Estimated by a model fitted to DFT

Q: What does estimated HSE06 give for a complex of Ca on the Al site and interstitial Cr in w-AlN?
A: The binding energy (positive if they attract) (between neutral defects) is 3.84 eV.

Q: What does ML-HSE06 give for W on In's site next to interstitial Cr in crystalline InGaZnO4, with Ga and Zn ordered in rows?
A: The binding energy when E_F lies at the conduction band's bottom is 0.65 eV.